1. interface of In₀.₁₂₅Al₀.₁₈₇₅Ga₀.₆₈₇₅N with Ga₀.₆₂₅In₀.₃₇₅N, strained to ZnO (0001): ML-HSE06 + SOC (remark: this method failed a lab check) E_v(In₀.₁₂₅Al₀.₁₈₇₅Ga₀.₆₈₇₅N) - E_v(In₀.₃₇₅Ga₀.₆₂₅N) -0.36 eV
2. RhGe on diamond(111): ML-r2SCAN with HSE06 band edges (remark: this method failed a lab check) n-type barrier height 4.35 eV
3. Ni₀.₇₂B₀.₁₅W₀.₁₃ amorphous alloy: ML-DFT-r2SCAN (remark: a learned potential made the glass) mass per unit volume 10.72 g/cc
4. a-Se₀.₃₉Ga₀.₃₁As₀.₁₆Ge₀.₁₄: ML-r2SCAN with HSE06's shift (remark: a learned potential made the glass; this method failed a lab check) estimated E_g (Tauc) 1.17 eV
5. ordered Cd₀.₅Zn₀.₅Se (Pmn2₁), Mn incorporated on the Zn sublattice: ML-DFT-HSE06 (remark: further charges may be stable) (0/+) donor level above the valence band 0.01 eV
6. Al₅Pd₅Sc₂ (C2/m): ML-DFT-r2SCAN Drude plasma frequency 3.77 eV
7. PtCoO₂(112̄0)–Fe(110) interface: ML-r2SCAN+rVV10 (remark: this method failed a lab check) W_sep 3.50 J m⁻²
8. InTi₃Hf₃N₆ (I4̄2m): ML-DFT-r2SCAN shear modulus 118 GPa
9. TiBiSbO₆ (P3̄1c), temp. 300 K: ML-r2SCAN+U κ_L (isotopically pure) 2.81 W m-1 K-1
10. (011̄5)-oriented NiO₂ surface (R3̄m), from the bulk band edges: ML-DFT-r2SCAN E_vac − E_VBM 7.70 eV
11. B₀.₆Pu₀.₄O₁.₄₆N₀.₁₆/Si: ML-r2SCAN with hybrid band edges (remark: a learned potential made the glass; this method failed a lab check) electron barrier height 1.46 eV
12. PtBiCuS₂ (Cmc2₁): ML-DFT-r2SCAN E_form -0.34 eV/atom
13. C₁₆H₁₁BrO (Pc): ML-r2SCAN+rVV10 conduction-band effective mass 5.5 m₀
14. LaGeAsO₆ (P312), temp. 300 K: ML-DFT-r2SCAN κ_L (isotopically pure) 10.3 W m-1 K-1
15. Co₄N₃ (R3̄m): ML-DFT-r2SCAN estimated E_gap 0.00 eV
16. iodine in gold at 600 K: ML-DFT-r2SCAN grain boundary segregation free energy -0.69 eV